Calculated results with some random noise added

Calculations on Sr at a Hf site in baddeleyite-type HfO2 with approximate HSE06 (remark: the host may rearrange around Sr_Hf(0)) yield a (0/-2) level measured from the valence band maximum of 1.2 eV. With approximate HSE06, we obtain for a vacant Ga site beside C on the Ga site in wurtzite GaN in P63mc a transition level above valence band (-1/-2) of 2.34 eV. With approximate HSE06, we obtain for Ga on Mg's site next to Ga on Mg's site in MgO in Fm-3m a binding energy (positive if they attract) (Ga_Mg(-1) + Ga_Mg(-1) → Ga_Mg–Ga_Mg(-2)) of -0.06 eV. With approximate HSE06, we obtain for Ge on Si's site next to interstitial C in 4H-SiC in P63mc a position of the +1/0 level above the VBM of 1.56 eV.